Approximate values from a learned model for possibly hypothetical materials (not calculations)

With ML-r2SCAN+rVV10 with HSE06 band edges, we obtain for Pnma YCuS2(100) on a P63/mmc SrCuAs(11-20) substrate, coincidence cell 2 a barrier height for holes going from YCuS2 to SrCuAs of -1.95 eV.